Values estimated by a neural network for real and hypothetical materials

Formula, Space group, System, Method, Remark, Result
MgCd3CuO2F6, C2, -, ML-DFT-r2SCAN, -, modulus of rigidity 34.5 GPa
VCoAlB6, Pbam, (010) surface, an ML model of the study of adsorption in HSE06 (starting from r²SCAN's structures), -, E_ads of NH3 (HSE06) -1.28 eV
film of YIr2(111) on SrNb2O6(101), -, -, ML-r²SCAN+rVV10, this method failed a lab check, separation work 2.42 J m⁻²
Ti4P3N, P3_121, -, ML-DFT-r2SCAN, -, orientation-averaged linear expansion coefficient α(300 K) 8.4 10⁻⁶/K
a-Lu0.7Zr0.3O1.65 gate dielectric on Ge, -, -, ML-r²SCAN with hybrid band edges, a learned potential made the glass; this method failed a lab check, conduction band lineup (Lu0.7Zr0.3O1.65 measured from Ge) 2.73 eV
Bi2GeSe5, C2/c, -, ML-r²SCAN+rVV10, -, formation enthalpy -0.31 eV/atom
"crystalline Pt3W gate on a-Al2O3, interfacial oxygen 7 nm⁻²", -, -, ML-DFT-r2SCAN, a learned potential made the glass, W_sep (unrelaxed) 1.91 J m⁻²
Mg4Si5W2O20, Cccm, "(131) surface, from the bulk band edges", ML-DFT-HSE06, -, E_vac − E_VBM 8.86 eV
NbP, P-6m2, (21-30) surface, ML-DFT-r2SCAN, -, work function 4.01 eV
Ru(0001) on La2SiO5(100) (X1 oxyorthosilicate structure), -, -, ML-r²SCAN+rVV10, this method failed a lab check, ideal work of separation (W_sep) 1.17 J m⁻²
B6P(10-11)/CuBr(110) interface, -, -, ML-r²SCAN+rVV10 with HSE06 band edges, -, valence band lineup (B6P measured from CuBr) -0.56 eV
monolayer WSSe (Se side down) on PtTe, -, -, ML-r²SCAN+rVV10, -, Wad (unrelaxed) 0.33 J m⁻²